Surrogate-model predictions

Compound & Symmetry & Case & Method & Remark & Result \\
\hline
TiO2 & P42/mnm & Ni migration by the interstitial mechanism, rutile, charge +4 & surrogate r2SCAN & - & migration enthalpy 1.85 eV \\
3C-SiC & - & -2 state of vacancy-mediated Y_Si (V_Si partner) & surrogate HSE06 & - & migration enthalpy 4.21 eV \\
zinc-blende GaAs & F-43m & substitutional Re on the Ga sublattice next to Zn substituting for Ga & surrogate HSE06 & shallow levels aren't counted & transition level above valence band (0/-1) 0.92 eV \\
diamond-cubic Ge & - & Bi replacing a Ge atom next to N substituting for Ge & ML-estimated HSE06 & - & fixed-charge binding energy for Bi_Ge(+1) + N_Ge(-1) → Bi_Ge–N_Ge(0) 1.32 eV \\